## Ba3NiTa2O9 (space group P-3m1)
ML-r²SCAN results
hole mass: 2.41 m₀

## CsBe₂Br₅ (space group No. 5)
ML-r2SCAN+rVV10 results
hole mass: 4.4 m₀

## Cs₂LaSb₄O₁₂F (space group No. 148)
ML-r2SCAN+rVV10 results
hole mass: 8.5 m₀

## Fe₂PdF₁₅ (space group No. 148)
ML-r2SCAN+U+rVV10 results
hole mass: 12.6 m₀

## FrKTlBr3 (space group P21/m)
ML-r2SCAN+rVV10 results
hole mass: 4.8 m₀

## BaAgTeCl (space group No. 129)
ML-r2SCAN+rVV10 results
hole mass: 0.76 m₀

## Ra₂InTe₃Cl (space group No. 129)
ML-r²SCAN results
hole mass: 0.83 m₀

## K₂Li₃GaO₄ (space group No. 72)
ML-r²SCAN results
hole mass: 4.0 m₀